Surrogate-model predictions

Q: What does ML-r2SCAN+rVV10 give for Sr(111) on BaO(110) (rock salt structure) (remark: this method failed a lab check: a work of adhesion's change between two substrates)?
A: The separation work is 0.9 J/m^2.

Task: estimate the ML-r2SCAN+rVV10 result for P4/mcc NbTe4(100) on I-43d Cu15Si4(100).
Answer: ideal work of separation (W<sub>sep</sub>) 1.2 J/m^2

Q: What does ML-r2SCAN+rVV10 give for TiN(001) on SrMoO4(001) (scheelite structure) (remark: this method failed a lab check: a work of adhesion's change between two substrates)?
A: The separation work is 0.9 J/m^2.

Task: estimate the ML-r2SCAN+rVV10 result for Pnnm RuSb<sub>2</sub>(010) with a P6<sub>3</sub>/mmc Ta<sub>2</sub>AlC(0001) overlayer (remark: this method failed a lab check: work of separation).
Answer: ideal work of separation (W<sub>sep</sub>) 3 J/m^2

Task: estimate the ML-r2SCAN+rVV10 result for a CuAu(101) coating on TiO<sub>2</sub>(101) (anatase type) (remark: this method failed a lab check: a work of adhesion's change between two substrates).
Answer: separation work 0.6 J/m^2

Q: What does ML-r2SCAN+rVV10 give for I-42d AgGaS<sub>2</sub>(110) with a Fm-3m NbC(100) overlayer (remark: this method failed a lab check: work of separation)?
A: The ideal work of separation (W<sub>sep</sub>) is 0.9 J/m^2.

Q: What does ML-r2SCAN+rVV10 give for I-42m V<sub>3</sub>S(110) with an I4/mmm TaNi<sub>2</sub>(112) overlayer?
A: The ideal work of separation (W<sub>sep</sub>) is 4.1 J/m^2.

Q: What does ML-r2SCAN+rVV10 give for Fm-3m Ir(110) on I4/mmm Sm2O2Te(103) (remark: this method failed a lab check: work of separation)?
A: The ideal work of separation (W<sub>sep</sub>) is 2.2 J/m^2.

Q: What does ML-r2SCAN+rVV10 give for R-3m KYS<sub>2</sub>(10-11) with a P6<sub>3</sub>/mmc Ru(0001) overlayer (remark: this method failed a lab check: work of separation)?
A: The ideal work of separation (W<sub>sep</sub>) is 1.3 J/m^2.

Q: What does ML-r2SCAN+rVV10 give for P6<sub>3</sub>/mmc NiSb(10-11) with a Fm-3m Ag(100) overlayer?
A: The ideal work of separation (W<sub>sep</sub>) is 2.2 J/m^2.

Task: estimate the ML-r2SCAN+rVV10 result for Pnma GdScO<sub>3</sub>(100) with a Fm-3m Pt(110) overlayer (remark: this method failed a lab check: work of separation).
Answer: ideal work of separation (W<sub>sep</sub>) 2.2 J/m^2

Task: estimate the ML-r2SCAN+rVV10 result for a Re(0001) coating on andalusite-structured Al<sub>2</sub>SiO<sub>5</sub>(101) (remark: this method failed a lab check: a work of adhesion's change between two substrates).
Answer: separation work 1 J/m^2

Task: estimate the ML-r2SCAN+rVV10 result for I4/mcm Ni<sub>2</sub>B(110) with an I4/mcm Hf<sub>2</sub>Si(211) overlayer.
Answer: ideal work of separation (W<sub>sep</sub>) 4.6 J/m^2

Task: estimate the ML-r2SCAN+rVV10 result for R-3 CrGeTe<sub>3</sub>(0001) with a Pm-3m YbHg(111) overlayer (remark: this method failed a lab check: work of separation).
Answer: ideal work of separation (W<sub>sep</sub>) 1 J/m^2

Task: estimate the ML-r2SCAN+rVV10 result for Fm-3m Pb(110) on Fd-3m Ti2C(110).
Answer: ideal work of separation (W<sub>sep</sub>) 2.8 J/m^2

Q: What does ML-r2SCAN+rVV10 give for a La(001) coating on TaN-ended TaN(11−21) (ε-TaN type) (remark: this method has passed no lab check, and failed one on pairs that react)?
A: The separation work is 2.9 J/m^2.